A fitted model's guesses for real and hypothetical materials:

Compound & Method & Remark & Valence band offset (film relative to the substrate) [eV] \\
\hline
I-42d AgAlTe2(101) on Pm-3m CsPbCl3(110) & ML-r2SCAN+rVV10 with HSE06 band edges & - & 0.40 \\
Cmce KO(111) on Fm-3m NaCl(100) & ML-r2SCAN+rVV10 with HSE06 band edges & - & 3.70 \\
zinc indium telluride (001) [I-4]/SrGd₂O₄(001) [Pnma] heterostructure & ML-r2SCAN+rVV10 with HSE06 band edges & 4f levels left out & 2.00 \\
K₂Pt(110) [Fm-3m]/platinum diphosphide (110) [Pa-3] heterostructure & ML-r2SCAN+rVV10 with HSE06 band edges & - & -0.71 \\
magnesium carbonate (10-14) [R-3c]/yttrium fluoride (010) [Pnma] heterostructure & ML-r2SCAN+rVV10 with HSE06 band edges & - & 2.28 \\
I4/mcm KN3(100) on Cm AlGa3N4(010) [wurtzite (11-20)] & ML-r2SCAN+rVV10 with HSE06 band edges & - & -1.00 \\
phosphorus(010) [Cmce]/copper aluminum ditelluride (110) [I-42d] heterostructure & ML-r2SCAN+rVV10 with HSE06 band edges & - & 0.52 \\
cadmium sulfide (11-20) [P6₃mc]/iron germanide (100) [P2₁3] heterostructure & ML-r2SCAN+rVV10 with HSE06 band edges & - & -1.02 \\